Machine-learning estimates for materials that may not exist (not calculations).

ML-r²SCAN+U gives HfErO4 in I41/a a F_vib(100 K) of 60.0 meV atom⁻¹.
ML-r2SCAN gives Co4Mn6K3SO22 in P3121 a F_vib(100 K) of 74.9 meV atom⁻¹.
ML-r2SCAN predicts that Ni2BiTe in P-6m2 has a F_vib(100 K) of 16.4 meV atom⁻¹.
ML-r2SCAN gives CoSiAg3GeRh in Pnma a F_vib(100 K) of 24.8 meV atom⁻¹.
ML-r²SCAN+rVV10 predicts that SrLi2Se2 in P-3m1 has a F_vib(100 K) of 32.2 meV atom⁻¹.
ML-r²SCAN+U gives CrMg2BiO6 in P21/m a F_vib(100 K) of 68.1 meV atom⁻¹.
ML-r2SCAN gives lithium metasilicate in C2/c a F_vib(100 K) of 89.8 meV atom⁻¹.
ML-r²SCAN+rVV10 gives Ir2Zn8Se4O7 in P32 a F_vib(100 K) of 44.5 meV atom⁻¹.
ML-r2SCAN predicts that Hf14Sc6P11Pt3 in P4/nmm has a F_vib(100 K) of 31.4 meV atom⁻¹.
ML-r2SCAN gives SrIrF6 in P312 a F_vib(100 K) of 43.9 meV atom⁻¹.
ML-r2SCAN gives Ca3NaF7 in I212121 a F_vib(100 K) of 44.4 meV atom⁻¹.
ML-r2SCAN predicts that lithium aluminate in P21/c has a F_vib(100 K) of 85.5 meV atom⁻¹.
ML-r2SCAN gives Zr3MoO8 in P21/m a F_vib(100 K) of 68.2 meV atom⁻¹.
ML-r²SCAN+rVV10 predicts that RbCuCl3 in P21/c has a F_vib(100 K) of 19.0 meV atom⁻¹.
ML-r²SCAN+rVV10 gives LiTe2 in P-43m a F_vib(100 K) of 14.9 meV atom⁻¹.
ML-r²SCAN+rVV10 predicts that calcium telluride in P63mc has a F_vib(100 K) of 14.3 meV atom⁻¹.
ML-r2SCAN predicts that Ag2GaBS4 in I-4 has a F_vib(100 K) of 41.4 meV atom⁻¹.
ML-r2SCAN predicts that YIr2Se2 in P4/nmm has a F_vib(100 K) of 20.5 meV atom⁻¹.
ML-r²SCAN+rVV10 gives SnN2S2O6F6 in P-1 a F_vib(100 K) of 85.2 meV atom⁻¹.
ML-r2SCAN predicts that Ca3Zr2O7 in Fmm2 has a F_vib(100 K) of 58.1 meV atom⁻¹.
ML-r2SCAN gives InSrF3 in R3m a F_vib(100 K) of 27.1 meV atom⁻¹.
ML-r²SCAN+U gives MgVF6 in P-1 a F_vib(100 K) of 56.6 meV atom⁻¹.
ML-r²SCAN+rVV10 gives aluminum arsenite in P21/c a F_vib(100 K) of 78.4 meV atom⁻¹.
ML-r²SCAN+rVV10 gives TaK3S4 in Pnma a F_vib(100 K) of 24.9 meV atom⁻¹.
ML-r2SCAN gives tantalum oxyphosphate in C2/c a F_vib(100 K) of 88.8 meV atom⁻¹.
ML-r²SCAN+U predicts that LaTlLi2O4 in I-42m has a F_vib(100 K) of 54.2 meV atom⁻¹.
ML-r²SCAN+U predicts that MnGeO3 in R-3 has a F_vib(100 K) of 69.8 meV atom⁻¹.
ML-r2SCAN predicts that AgSn4(VO4)6 in P-1 has a F_vib(100 K) of 71.5 meV atom⁻¹.
ML-r2SCAN gives CdMg2As2 in Cmc21 a F_vib(100 K) of 24.4 meV atom⁻¹.
ML-r2SCAN predicts that Mo2BiNaO8 in C2/c has a F_vib(100 K) of 61.9 meV atom⁻¹.
ML-r²SCAN+rVV10 predicts that Bi6Zn2Ba10AsP in P21/c has a F_vib(100 K) of 3.3 meV atom⁻¹.
ML-r²SCAN+U predicts that Mg3CuMo2O8 in P4122 has a F_vib(100 K) of 68.2 meV atom⁻¹.